Surrogate-model predictions

crystal & theory & remark & work of separation per unit area [J m-2] \\
\hline
K(111)/WC(11-20) & surrogate r2SCAN+rVV10 & - & 1.29 \\
P(010)/NaMgF3(010) & surrogate r2SCAN+rVV10 & - & 0.31 \\
P-3m1 Ta2C(0001) on Pm-3m TiRu(100) & surrogate r2SCAN+rVV10 & - & 5.57 \\
ZrC(100)/tetragonal MoO2(100) & surrogate r2SCAN+rVV10 & - & 1.22 \\
R-3m RbDyO2(10-14) on I-42d CuGaS2(110) & surrogate r2SCAN+rVV10 & - & 0.79 \\
Ti3AlN(100)/KSnAs(10-10) & surrogate r2SCAN+rVV10 & this method failed a lab check: work of separation & 1.52 \\
TiAl(101)/CuAu3(111) & surrogate r2SCAN+rVV10 & - & 3.53 \\
Nb3Al2C(100)/Bi2Ru2O7(100) & surrogate r2SCAN+rVV10 & - & 4.81 \\